Machine-learning estimates, not calculations

Calculations on SiO₂(100) [P4₁2₁2] covered by cubic Mo₃Al₂C(110) with ML-predicted r²SCAN+rVV10 (remark: this method failed a lab check: work of separation) yield an ideal work of separation of 2.93 J/m^2.
Calculations on orthorhombic InOF(011) covered by tetragonal CuGaS₂(101) with ML-predicted r²SCAN+rVV10 yield an ideal work of separation of 0.79 J/m^2.
With ML-predicted r²SCAN+rVV10, we obtain for hexagonal Ru₂B₃(101̄0) covered by cubic Ni(110) an ideal work of separation of 4.27 J/m^2.
With ML-predicted r²SCAN+rVV10, we obtain for Pnma LaGaO3(100) on Pm-3m TlBr(110) an ideal work of separation of 0.7 J/m^2.
With ML-predicted r²SCAN+rVV10, we obtain for CoAl(110) on YF3(001) (β-YF3 structure) (remark: this method failed a lab check: a work of adhesion's change between two substrates) an ideal work of separation of 0.67 J/m^2.
Calculations on I4/mcm Ta5Ge3(110) on I4/mmm KrF2(101) with ML-predicted r²SCAN+rVV10 (remark: this method failed a lab check: work of separation) yield an ideal work of separation of 7.1 J/m^2.
With ML-predicted r²SCAN+rVV10, we obtain for monoclinic Ba₂TiO₄(001) covered by cubic InTe(111) (remark: this method failed a lab check: work of separation) an ideal work of separation of 0.47 J/m^2.
Calculations on Cmcm TaB(010) on Fm-3m NiSi2(111) with ML-predicted r²SCAN+rVV10 yield an ideal work of separation of 4.41 J/m^2.
Calculations on tetragonal Cu₂ZnSnS₄(100) covered by cubic TiN(100) with ML-predicted r²SCAN+rVV10 (remark: this method failed a lab check: work of separation) yield an ideal work of separation of 1.01 J/m^2.
With ML-predicted r²SCAN+rVV10, we obtain for Fm-3m KH(100) on Pnnm CaCl2(010) an ideal work of separation of 0.32 J/m^2.
With ML-predicted r²SCAN+rVV10, we obtain for R-3m PtCoO2(11-20) on Fm-3m Al(100) an ideal work of separation of 3.43 J/m^2.
With ML-predicted r²SCAN+rVV10, we obtain for tetragonal AgGaS₂(110) covered by hexagonal C(0001) (remark: this method failed a lab check: work of separation) an ideal work of separation of 0.23 J/m^2.
With ML-predicted r²SCAN+rVV10, we obtain for orthorhombic Y₃TaO₇(010) covered by cubic LaNi₂(100) (remark: this method failed a lab check: work of separation) an ideal work of separation of 2.19 J/m^2.
Calculations on rhombohedral B₆O(011̄2) covered by hexagonal Os(101̄1) with ML-predicted r²SCAN+rVV10 (remark: this method failed a lab check: work of separation) yield an ideal work of separation of 4.14 J/m^2.
With ML-predicted r²SCAN+rVV10, we obtain for hexagonal MnTe(101̄2) covered by orthorhombic AlGaN₂(010) [wurtzite (10-10)] an ideal work of separation of 1.07 J/m^2.
Calculations on tetragonal Ag₂ZnSnS₄(001) covered by monoclinic Co₂Al₉(001) with ML-predicted r²SCAN+rVV10 (remark: this method failed a lab check: work of separation) yield an ideal work of separation of 1.35 J/m^2.
Calculations on tetragonal ZrO₂(100) covered by rhombohedral KPrO₂(101̄4) with ML-predicted r²SCAN+rVV10 yield an ideal work of separation of 1.52 J/m^2.
With ML-predicted r²SCAN+rVV10, we obtain for rhombohedral CaSnO₃(101̄4) covered by cubic Co₂MnGe(110) (remark: this method failed a lab check: work of separation) an ideal work of separation of 1.85 J/m^2.
With ML-predicted r²SCAN+rVV10, we obtain for P4/nmm PaAs2(001) on P63/mmc Mg(0001) an ideal work of separation of 1.28 J/m^2.
With ML-predicted r²SCAN+rVV10, we obtain for P6/mmm LaGa2(0001) on P-3m1 Nd2O3(0001) (remark: this method failed a lab check: work of separation) an ideal work of separation of 1.18 J/m^2.
Calculations on monoclinic GdTaO₄(001) covered by TiO₂(101) [I4₁/amd] with ML-predicted r²SCAN+rVV10 yield an ideal work of separation of 1.22 J/m^2.
With ML-predicted r²SCAN+rVV10, we obtain for orthorhombic In₄Se₃(010) covered by orthorhombic YCuS₂(100) an ideal work of separation of 0.49 J/m^2.
Calculations on cubic AlSb(110) covered by cubic ZrO₂(110) with ML-predicted r²SCAN+rVV10 yield an ideal work of separation of 1.31 J/m^2.
Calculations on BaO(110) with an Y(0001) overlayer with ML-predicted r²SCAN+rVV10 (remark: this method failed a lab check: a work of adhesion's change between two substrates) yield an ideal work of separation of 1.5 J/m^2.
With ML-predicted r²SCAN+rVV10, we obtain for Fd-3m ScNi2(100) on P63/mmc NiAs(10-10) an ideal work of separation of 3.57 J/m^2.
Calculations on trigonal Ti₆O(101̄0) covered by rhombohedral Pt₃Te₄(0001) with ML-predicted r²SCAN+rVV10 yield an ideal work of separation of 2.67 J/m^2.
With ML-predicted r²SCAN+rVV10, we obtain for cubic Pb(111) covered by monoclinic Nb₂Se(001) an ideal work of separation of 0.8 J/m^2.
With ML-predicted r²SCAN+rVV10, we obtain for F-43m BP(111)A on R-3m CdCl2(0001) an ideal work of separation of 0.82 J/m^2.
With ML-predicted r²SCAN+rVV10, we obtain for cubic LaRh₂(100) covered by cubic TiRu(111) an ideal work of separation of 3.84 J/m^2.
Calculations on P4/mmm NbIr(110) on Fd-3m MgAl2O4(100) with ML-predicted r²SCAN+rVV10 (remark: this method failed a lab check: work of separation) yield an ideal work of separation of 3.05 J/m^2.
With ML-predicted r²SCAN+rVV10, we obtain for TaN(101̄1) [P6̄m2] covered by rhombohedral NiS(112̄0) an ideal work of separation of 3.36 J/m^2.
Calculations on hexagonal MoTe₂(0001) covered by orthorhombic RuAs₂(001) with ML-predicted r²SCAN+rVV10 yield an ideal work of separation of 0.88 J/m^2.